tetragonal NiY2SrBaS5 in P4/nmm by ML-r²SCAN+rVV10 → reflectance at the dip 16 %
tetragonal Ga2ZnAs2 in P4122 by ML-r²SCAN+rVV10 → E_coh per atom 3.0 eV per atom